Machine-learning estimates, not calculations

At the ML-predicted HSE06 level, the Bi_C-H_i complex in 4H-SiC (remark: shallow levels aren't counted) shows a +2/0 level, VBM-referenced of 1.27 eV.
According to ML-HSE06, a complex of lutetium substituting for zinc and tungsten replacing an indium atom in crystalline InGaZnO4, with Ga and Zn ordered in rows (remark: shallow levels aren't counted) has a +4/+3 charge-state transition energy above the VBM of 1.8 eV.
According to surrogate HSE06, the 1NN complex of F at an interstitial site with substitutional Zn on the Zr site in monoclinic ZrO2 (remark: shallow levels aren't counted) has a 0/-1 charge-state transition energy above the VBM of 1.05 eV.
At the estimated HSE06 level, substitutional selenium on the nitrogen sublattice beside substitutional oxygen on the nitrogen sublattice in zinc-blende BN (remark: shallow levels aren't counted) shows a thermodynamic charge transition level (+2/0) from the valence band of 4.17 eV.
According to ML-HSE06, the C_O-F_O complex in theta-Al2O3 (remark: shallow levels aren't counted) has a thermodynamic charge transition level (+4/+3) from the valence band of 1.12 eV.
At the surrogate HSE06 level, the 1NN complex of interstitial Fe with the Y-on-Hf substitution in HfO2 (Pca21) (remark: shallow levels aren't counted) shows a ε(+2/+1) referenced to the valence band edge of 2.06 eV.
According to ML-estimated HSE06, Ta on Si's site next to interstitial H in diamond cubic Si (remark: shallow levels aren't counted) has a ε(+2/0) − E_V of 0.08 eV.
According to surrogate HSE06, In on Hf's site next to W on Hf's site in Hf0.5Zr0.5O2 in hafnia's polar orthorhombic form, with Hf and Zr in alternate (001) planes (remark: shallow levels aren't counted) has a thermodynamic charge transition level (+1/0) from the valence band of 3.27 eV.
According to ML-predicted HSE06, the Se_O substitutional defect adjacent to the Ag_Ge substitutional defect in α-quartz GeO2 (P3121) (remark: shallow levels aren't counted) has a (-2/-3) level measured from the valence band maximum of 4.4 eV.
According to ML-HSE06, a complex of substitutional Lu on the Ga sublattice and an extra, interstitial F atom in wurtzite GaN (P63mc) (remark: shallow levels aren't counted) has a (0/-1) level measured from the valence band maximum of 0.64 eV.
According to ML-HSE06, Mg on Sn's site next to Si on Sn's site in romarchite (SnO) (remark: shallow levels aren't counted) has a transition level for 0/-2 relative to the VBM of 0.51 eV.
At the estimated HSE06 level, a complex of B at a site normally held by C and the V_C defect at nearest-neighbour separation in cubic diamond (C) (remark: shallow levels aren't counted) shows a 0/-1 thermodynamic level (from VBM) of 1.56 eV.